compound, space group, system, method, result
Gd3BiO4I4, Amm2, (010) surface, ML-RPBE, RPBE E_ad(CH3) 1.8 eV
HfTaAl3(131) surface, "Cmcm, no. 63", -, ML-RPBE, RPBE adsorption energy of O -2.1 eV
ZrNiCuAl(110) surface, "F-43m, no. 216", -, ML-r²SCAN, Cl adsorption energy (r2SCAN) -2.7 eV
Ba2ZrTiS6(10-1) surface, "Cm, no. 8", -, an ML model of the study of adsorption in HSE06+D4 (starting from r2SCAN's structures), CO adsorption energy (HSE06+D4) -0.6 eV